Estimates, from a fitted model

# ML-estimated enthalpy of formation from the elements [eV/atom]; ML-estimated rigidity [GPa]; ML-estimated volume per atom [Å³]
hexagonal Co3La (P6_3/mmc) = -0.11 28.3 16.0
MnMo3 = 0.01 109 14.7
Hf3Ge3As2O15 = -2.5 55 12.4
LuBrCl2O8 = -0.78 14.2 15.5
Rb2SiCl6 = -1.9 6.4 27
cubic Al2NiOs (Pm-3m) = -0.60 110 12.8
HS = -0.12 4.94 16.3
ZnH6SO7 = -1.3 16.9 9.0
Zr2CeO6 = -3.7 78 12.5
cubic Sm0.98Ce0.02N (Fm-3m) = -1.7 96 16.0
PrAs3O9 (C2221) = -2.0 36.9 13.6
CsCrS2F16 = -2.2 6.2 15.3
KCeCl4 = -2.6 11.3 29
Cu9Sn4 = -0.04 40.7 15.1
YAs7O12 = -1.7 19.0 15.8
Cs6Mg2Bi2PdCl20 = -1.7 8.5 31
AsIO = -0.77 12.2 25
K3Mo2I9 = -0.9 6.7 38
Sm2Se2O = -2.8 36.3 22
Ge0.9N0.1 = 0.03 45.3 20
C2Cu17 = 0.15 50 11.4
KIO2 = -1.1 11.7 21
Cu3AuSe3 = -0.15 18.2 19.2
Li2SeO3 = -1.8 24.8 11.8
trigonal Rh2Ti7 (P-31m) = -0.42 37.5 16.0
V5Sn3 = -0.18 61 16.7
LiH2 = -0.28 23.1 8.0
monoclinic K2HfCl6 (C2/c) = -2.3 8.6 28
monoclinic Ni3Ge4 (C2/m) = -0.26 61 14.2
CrIS = -0.75 17.3 25
HfAl2.18Zn0.82 = -0.43 78 16.9
TeI2 = -0.09 7.6 40